Estimated by a model fitted to DFT

When chlorine migration by the vacancy mechanism in ZrO2 (space group P42/nmc) (tetragonal, on O's site, paired with a vacancy of O, charge +1) is calculated with estimated HSE06, the migration enthalpy is 2.54 eV.
When Sc(Zn) diffusing via V(Zn) [-1] in zinc-blende ZnTe is calculated with estimated HSE06, the diffusion barrier is 1.35 eV.